ML estimates for known or invented materials (not simulated directly):

Calculations on a Mo-for-vanadium substitution (Mo(V)) in Zn₂V₂O₇ (zinc pyrovanadate) (C2/c) with ML-HSE06 (remark: further charges may be stable) yield a trap level E_t − E_v (+/0) of 3.06 eV.
With ML-HSE06, we obtain for a F-for-O substitution (FO) in K₆O₇Si₂ (P2₁/c) (remark: further charges may be stable) a trap level E_t − E_v (+/0) of 4.45 eV.
Calculations on a Te-for-As substitution (TeAs) in As₂PtSi₃ (P1) with ML-HSE06 (remark: further charges may be stable) yield a trap level E_t − E_v (+/0) of 0.73 eV.
Calculations on interstitial H in MoSeS (R3m) with ML-DD-RSH-CAM (remark: further charges may be stable) yield a trap level E_t − E_v (+/0) of 0.96 eV.
Calculations on an O interstitial (Oᵢ) in ClO₄Y₃ (Cmcm) with ML-r²SCAN with HSE06 band edges (remark: further charges may be stable) yield a trap level E_t − E_v (+/0) of 0.80 eV.
With ML-r²SCAN with HSE06 band edges, we obtain for W on Ta's site in DyTaO4 (C2/c) (remark: further charges may be stable; 4f levels left out) a trap level E_t − E_v (+/0) of 3.87 eV.
With ML-r²SCAN with HSE06 band edges, we obtain for an As-for-Se substitution (AsSe) in DySe₆Ta₃ (P6₃22) (remark: further charges may be stable; 4f levels left out) a trap level E_t − E_v (+/0) of 0.01 eV.
With ML-HSE06, we obtain for I on Se's site in La10Se19 (P42/n) (remark: further charges may be stable) a trap level E_t − E_v (+/0) of 1.04 eV.
With ML-r²SCAN with HSE06 band edges, we obtain for Ta on Ti's site in Na2ScTiAlGaSn5 (F-43m) (remark: further charges may be stable) a trap level E_t − E_v (+/0) of 0.68 eV.
Calculations on a Mo-for-As substitution (MoAs) in AgAs₂Ga₃Se₂ (P-4m2) with ML-HSE06 (remark: further charges may be stable) yield a trap level E_t − E_v (+/0) of 0.27 eV.
With ML-HSE06, we obtain for a Co-for-Li substitution (CoLi) in Li₃RbS₂ (C2/m) (remark: further charges may be stable) a trap level E_t − E_v (+/0) of 2.34 eV.
With ML-DD-RSH-CAM, we obtain for H in an interstitial position (Hᵢ) in O₁₂WY₆ (R-3) (remark: further charges may be stable) a trap level E_t − E_v (+/0) of 4.31 eV.
With ML-HSE06, we obtain for interstitial O in MgCd3O4 (Pmn21) (remark: further charges may be stable) a trap level E_t − E_v (+/0) of 0.80 eV.
Calculations on Sr vacancy in Sr12Al14O33 (P1) with ML-HSE06 (remark: further charges may be stable) yield a trap level E_t − E_v (+/0) of 0.17 eV.
With ML-HSE06, we obtain for a C-for-B substitution (CB) in c-boron nitride (remark: further charges may be stable) a trap level E_t − E_v (+/0) of 4.73 eV.
With ML-r²SCAN with HSE06 band edges, we obtain for a Cr-for-Ta substitution (CrTa) in Pd₃Se₈Ta₂ (Pbam) (remark: further charges may be stable) a trap level E_t − E_v (+/0) of 0.31 eV.